Estimates for ideal, clean interfaces

compound; functional; remark; result
Ce(001) on top of FeB-type TiSi(001); ML-predicted r2SCAN+rVV10; this method has passed no lab check, and failed one on pairs that react; reversible work per unit area to separate the interface into two free surfaces 2.71 J/m^2
F-43m NiMnSb(111) on P63/mmc Ru(0001); ML-predicted r2SCAN+rVV10; -; work per unit area to separate the interface into two free surfaces 4.01 J/m^2
R-3m MgAl2Se4(0001) on P63/m AcCl3(10-10); ML-predicted r2SCAN+rVV10; -; work per unit area to separate the interface into two free surfaces 0.13 J/m^2
TiSi2(010) [Cmcm]/trigonal Nd2O2Se(0001); ML-predicted r2SCAN+rVV10; this method failed a lab check: work of separation; work per unit area to separate the interface into two free surfaces 1.77 J/m^2
tetragonal CrO2(110)/orthorhombic SiSe2(010); ML-predicted r2SCAN+rVV10; this method failed a lab check: work of separation; work per unit area to separate the interface into two free surfaces 0.52 J/m^2
W(110) on top of N-terminated ε-Fe2N-type Ta2N(0001); ML-predicted r2SCAN+rVV10; this method has passed no lab check, and failed one on pairs that react; reversible work per unit area to separate the interface into two free surfaces 4.23 J/m^2
body-centered cubic Mo(100)/cubic TiRu(110); ML-predicted r2SCAN+rVV10; -; work per unit area to separate the interface into two free surfaces 4.75 J/m^2
Fd-3m NdMg2(100) on P4/nmm SrTiN2(001); ML-predicted r2SCAN+rVV10; this method failed a lab check: work of separation; work per unit area to separate the interface into two free surfaces 1.25 J/m^2
cubic HfRu(110)/orthorhombic CaSnO3(001); ML-predicted r2SCAN+rVV10; this method failed a lab check: work of separation; work per unit area to separate the interface into two free surfaces 3.52 J/m^2
B2 NdZn(111)/W5Si3-type V5Si3(101); ML-predicted r2SCAN+rVV10; -; work per unit area to separate the interface into two free surfaces 3.16 J/m^2
orthorhombic LaAsTe(001)/rhombohedral KYS2(10-14); ML-predicted r2SCAN+rVV10; -; work per unit area to separate the interface into two free surfaces 0.72 J/m^2
hcp Er(10-10)/PbFCl-type LaSF(001); ML-predicted r2SCAN+rVV10; this method failed a lab check: work of separation; work per unit area to separate the interface into two free surfaces 1.68 J/m^2
RuAl(110) on N-ended TaN(11−21) (ε-TaN structure); ML-predicted r2SCAN+rVV10; this method has passed no lab check, and failed one on pairs that react; reversible work per unit area to separate the interface into two free surfaces 3.32 J/m^2
Fm-3m MgO(100) on P42/ncm AuI(001); ML-predicted r2SCAN+rVV10; -; work per unit area to separate the interface into two free surfaces 0.27 J/m^2
hexagonal Be(0001)/cubic LaMg(111); ML-predicted r2SCAN+rVV10; -; work per unit area to separate the interface into two free surfaces 2.38 J/m^2
Pnnm Zr2Se(100) on Im-3m Nb(110); ML-predicted r2SCAN+rVV10; -; work per unit area to separate the interface into two free surfaces 2.89 J/m^2
Im-3m Ra(110) on I4/m Hf5Te4(100); ML-predicted r2SCAN+rVV10; -; work per unit area to separate the interface into two free surfaces 0.66 J/m^2
hexagonal WSe2(0001)/tetragonal InGaAs2(100) [zincblende (110)]; ML-predicted r2SCAN+rVV10; -; work per unit area to separate the interface into two free surfaces 0.3 J/m^2
P63/mmc Er(0001) on P63/mcm Y5Si3(10-10); ML-predicted r2SCAN+rVV10; -; work per unit area to separate the interface into two free surfaces 2.56 J/m^2
tetragonal TiH2(112)/monoclinic In2Ge2O7(110); ML-predicted r2SCAN+rVV10; this method failed a lab check: work of separation; work per unit area to separate the interface into two free surfaces 1.99 J/m^2
orthorhombic In4Se3(010)/tetragonal ThOSe(001); ML-predicted r2SCAN+rVV10; -; work per unit area to separate the interface into two free surfaces 0.36 J/m^2
monoclinic TaSe3(10-1)/body-centered cubic Ta(110); ML-predicted r2SCAN+rVV10; -; work per unit area to separate the interface into two free surfaces 2.59 J/m^2
cubic BaF2(111)/orthorhombic Ag3AsS4(010); ML-predicted r2SCAN+rVV10; -; work per unit area to separate the interface into two free surfaces 0.31 J/m^2
tetragonal InBi(001)/cubic GaAs(100); ML-predicted r2SCAN+rVV10; this method failed a lab check: work of separation; work per unit area to separate the interface into two free surfaces 0.51 J/m^2